Estimates for ideal, clean interfaces

When Imm2 Cu2GeTe3(010) on Fd-3m ZnAl2O4(100) is calculated with ML-estimated r²SCAN+rVV10 (remark: this method failed a lab check: work of separation), the separation work is 1.09 J/m2. When Cmcm TaB(010) on Fm-3m NbN(100) is calculated with ML-estimated r²SCAN+rVV10, the separation work is 5.93 J/m2. When CrB(010) (Cmcm) on InGaSb2(100) (P-4m2) [zincblende (110)] is calculated with ML-estimated r²SCAN+rVV10 (remark: this method failed a lab check: work of separation), the separation work is 2.47 J/m2. We ran ML-estimated r²SCAN+rVV10 on I222 Ag2BaSnSe4(001) on F-43m GaSb(110) and found that its separation work is 0.43 J/m2. When Ag3Sn(001) (Pmmn) on Mo2C(111) (Pbcn) is calculated with ML-estimated r²SCAN+rVV10, the separation work is 2.79 J/m2. We ran ML-estimated r²SCAN+rVV10 on MgAg(111) (Pm-3m) on TiSb2(112) (I4/mcm) and found that its separation work is 1.54 J/m2. When Zr5Al3C(10-10) (P63/mcm) on Al(100) (Fm-3m) is calculated with ML-estimated r²SCAN+rVV10, the separation work is 3.2 J/m2. When P63/mmc PdTe(10-10) on I4/mmm Bi2O2Te(112) is calculated with ML-estimated r²SCAN+rVV10 (remark: this method failed a lab check: work of separation), the separation work is 0.45 J/m2.